La3Rh4Sn4(1 1 2) slab (Immm) / ML-RPBE / adsorption energy of atomic oxygen at the GGA-RPBE level -0.72 eV
Zr5Si2Ag2(2 2 1) slab (Cmce) / an ML model of the study of adsorption in HSE06+D4 (starting from r2SCAN's structures) / hydrogen adsorption energy E_ads at the HSE06-D4 level -1.36 eV
Co2FeSi(1 1 0) slab (Fm-3m) / an ML model of the study of adsorption in HSE06+D4 (starting from r2SCAN's structures) / sulfur adsorption energy E_ads at the HSE06-D4 level -2.41 eV
Ba8Pd2Pt(1 2 0) slab (C2/m) / ML-DFT (r2SCAN) / meta-GGA (r2SCAN) adsorption energy for *O -2.58 eV
Y5Mn5Pt3Rh2(1 0 0) slab (Cmmm) / ML-RPBE / *CH3 adsorption energy ΔE from RPBE 0.31 eV
PdAu2(0 0 1) slab (I4/mmm) / ML-DFT (r2SCAN) / r2SCAN E_ad(NH3) -0.57 eV
K4RuO4(1 1 0) slab (I-4) / ML-DFT (r2SCAN) / r2SCAN E_ad(CO) -1.04 eV
Y4ZrPa3Cu2Os3(1 0 0) slab (Pnma) / ML-RPBE / adsorption energy of atomic nitrogen at the GGA-RPBE level -2.12 eV
Sr3Fe14SiSn7Ir10(4 0 -1) slab (C2/m) / an ML model of the study of adsorption in HSE06 (starting from r2SCAN+rVV10's structures) / HSE06 adsorption energy of S -2.29 eV
HfAg5(10-10) slab (P-62m) / an ML model of the study of adsorption in HSE06+D4 (starting from r2SCAN's structures) / CO adsorption energy (HSE06+D4) -1.74 eV
Zn2Zr3O8 (P63mc), (10-12) surface / an ML model of the study of adsorption in HSE06 (starting from r2SCAN's structures) / E_ads of CO (HSE06) -0.56 eV
CaCuSn (I41md), (112) surface / ML-RPBE / adsorption energy of atomic hydrogen at the GGA-RPBE level -0.35 eV
C12H8Cl2N2O4S(1 -1 1) slab (P-1) / ML-RPBE / adsorption energy of atomic nitrogen at the GGA-RPBE level 2.16 eV
Hf5Mg5Ir8Al20(0 1 0) slab (Amm2) / an ML model of the study of adsorption in HSE06+D4 (starting from r2SCAN's structures) / H2O adsorption energy (HSE06+D4) -1.07 eV
C3H3O2N4I (P-1), (001) surface / an ML model of the study of adsorption in HSE06 (starting from r2SCAN's structures) / HSE06 adsorption energy of F 1.33 eV
CuGeO3(01-12) slab (R-3) / an ML model of the study of adsorption in HSE06+D4 (starting from r2SCAN's structures) / sulfur adsorption energy E_ads at the HSE06-D4 level 0.69 eV
Zr3VFe4(1 1 0) slab (P4/mmm) / ML-DFT (r2SCAN) / r2SCAN E_ad(CO) -2.84 eV
Sc2MnAu3 (Pmmm), (001) surface / ML-RPBE / adsorption energy of atomic hydrogen at the GGA-RPBE level -0.18 eV
Ga6Sn (P4/nbm), (110) surface / ML-RPBE / adsorption energy of atomic sulfur at the GGA-RPBE level -0.54 eV
Nd2Ni12P7(10-10) slab (P-6) / ML-RPBE / adsorption energy of atomic hydrogen at the GGA-RPBE level -0.55 eV
BaRuGa3(1 1 2) slab (Cmcm) / ML-RPBE / *CO adsorption energy ΔE from RPBE -1.77 eV
SrCo2Mg3 (P6/mmm), (10-11) surface / an ML model of the study of adsorption in HSE06+D4 (starting from r2SCAN's structures) / carbon adsorption energy E_ads at the HSE06-D4 level 2.22 eV
V7Se8(10-12) slab (P3121) / ML-RPBE / adsorption energy of atomic nitrogen at the GGA-RPBE level -0.37 eV
Sc3ZrAl2 (P4/mmm), (221) surface / ML-DFT (r2SCAN) / meta-GGA (r2SCAN) adsorption energy for *H -1.23 eV